Estimated by a model fitted to DFT

BeO (P63mc), S migration by the vacancy mechanism, wurtzite, on O's site, paired with a vacancy of O, charge +2 by ML-DFT-HSE06 → migration barrier 2.72 eV
orthorhombic Si2N2O, Sn_i migration, q=+2 by ML-predicted DFT-r2SCAN → migration barrier 0.87 eV
tetragonal SrTiO3, W_i migration, q=+2 by surrogate DFT-HSE06 → migration barrier 2.44 eV
SiC (F-43m), Li migration by the vacancy mechanism, 3C, on C's site, paired with a vacancy of C, charge +1 by surrogate DFT-r2SCAN → migration barrier 4.53 eV